{"compound": "orthorhombic CuIn₂LiTe₄", "space_group": "P222₁", "method": "ML-r2SCAN+rVV10", "hole effective mass [m₀]": 0.71}
{"compound": "tetragonal Cu₅GeIn(1 0 1) surface", "space_group": "P4/mmm", "method": "ML-DFT-r2SCAN", "surface energy γ [J/m^2]": 1.14}
{"compound": "hexagonal aluminum nitride", "space_group": "P6₃mc", "system": "Ca_Al center", "method": "ML-DFT-r2SCAN", "remark": "further charges may be stable", "ε(+1/0) − Ev [eV]": 0.38}
{"compound": "trigonal CuRh₃Sc₄Sr₄Zn", "space_group": "P3̄m1", "method": "ML-DFT-HSE06", "predicted band gap [eV]": 0.00}